Estimated by a model fitted to DFT

Q: What does estimated r2SCAN+rVV10 give for P63/mmc Mg(0001) on R-3m Bi2Te2Se(0001) (remark: this method failed a lab check: work of separation)?
A: The W_sep is 0.48 J/m^2.